Within ML-r²SCAN+rVV10, F$_{10}$NbSb [No. 2] is found to have an electron effective mass of 11.2 mₑ.

Sn7Bi9Cl7O17 [Cmcm] was studied in ML-r²SCAN+rVV10, without spin-orbit coupling, over all directions, where its electron effective mass equals 0.52 mₑ.

Within ML-r²SCAN, Ag2AsLiS3Te [No. 31] is found to have an electron effective mass of 0.42 mₑ.

Ag$_2$Cl$_8$PaPb [No. 2] was studied in ML-r²SCAN+rVV10, where its electron effective mass equals 12.5 mₑ.

Within ML-r²SCAN, Mg$_4$S$_3$Te [No. 31] is found to have an electron effective mass of 0.257 mₑ.

Rb3TlPu2O6 [C2/m] was studied in ML-r²SCAN+rVV10, where its electron effective mass equals 13.5 mₑ.

Ge$_{14}$H$_{13}$OSb$_3$ [No. 4] was studied in ML-r²SCAN+rVV10, where its electron effective mass equals 0.50 mₑ.

Within ML-r²SCAN+U, FOPd [No. 10] is found to have an electron effective mass of 1.18 mₑ.

LiPaCSe [R-3m] was studied in ML-r²SCAN, where its electron effective mass equals 1.64 mₑ.

BaOs2O6 [P-31m] was studied in ML-r²SCAN, where its electron effective mass equals 5.0 mₑ.

barium hexafluoroarsenate [No. 1] was studied in ML-r²SCAN+rVV10, where its electron effective mass equals 0.95 mₑ.

Within ML-r²SCAN+U, Cs2PdF6 [Fm-3m] is found to have an electron effective mass of 4.8 mₑ.

Within ML-r²SCAN+U, CrGaMo$_2$O$_8$ [No. 71] is found to have an electron effective mass of 2.11 mₑ.

Cl$_3$Cs$_2$K [No. 164] was studied in ML-r²SCAN+rVV10, where its electron effective mass equals 0.44 mₑ.

Within ML-r²SCAN+U, MoNi$_3$O$_6$ [No. 216] is found to have an electron effective mass of 5.1 mₑ.

Within ML-r²SCAN, Al$_3$BGa$_3$Na$_3$O$_{11}$ [No. 167] is found to have an electron effective mass of 0.57 mₑ.

CsIn$_3$Te$_4$ [No. 124] was studied in ML-r²SCAN+rVV10, where its electron effective mass equals 0.31 mₑ.

C18H17Cl2NSr5 [P1] was studied in ML-r²SCAN+rVV10, where its electron effective mass equals 2.53 mₑ.

C13H22O4 [P-1] was studied in ML-r²SCAN+rVV10, where its electron effective mass equals 8.2 mₑ.

O$_6$P$_2$PtTl$_2$ [No. 147] was studied in ML-r²SCAN+rVV10, where its electron effective mass equals 1.17 mₑ.

Within ML-r²SCAN+U+rVV10, Cd$_2$F$_{36}$V$_6$Zn [No. 2] is found to have an electron effective mass of 31 mₑ.

Within ML-r²SCAN+rVV10, Ba$_2$InLuSe$_5$ [No. 36] is found to have an electron effective mass of 0.267 mₑ.

CdCs$_2$O$_4$ [No. 141] was studied in ML-r²SCAN, where its electron effective mass equals 1.41 mₑ.

BrClO$_2$U$_2$ [No. 99] was studied in ML-r²SCAN+rVV10, where its electron effective mass equals 1.09 mₑ.

Within ML-r²SCAN, CdF$_6$Ir [No. 148] is found to have an electron effective mass of 18.9 mₑ.

Within ML-r²SCAN+rVV10, CrNpRb$_2$S$_2$Te$_2$ [No. 10] is found to have an electron effective mass of 1.79 mₑ.

C$_{13}$H$_9$ClN$_2$Ta$_6$ [No. 2] was studied in ML-r²SCAN+rVV10, where its electron effective mass equals 3.8 mₑ.

Within ML-HSE06 with spin-orbit coupling where it matters, over all directions, N$_2$PbSn [No. 26] is found to have an electron effective mass of 0.30 mₑ.

NH4I [P4/nmm] was studied in ML-HSE06 with spin-orbit coupling where it matters, over all directions, where its electron effective mass equals 0.33 mₑ.

Ge$_2$O$_7$Sr$_3$ [No. 14] was studied in ML-r²SCAN, where its electron effective mass equals 0.45 mₑ.

Within ML-r²SCAN+rVV10, AuGeLa$_3$Se$_7$ [No. 173] is found to have an electron effective mass of 0.76 mₑ.

Within ML-r²SCAN, Cd$_2$Ga$_2$IrK$_4$O$_{22}$W$_4$ [No. 9] is found to have an electron effective mass of 8.7 mₑ.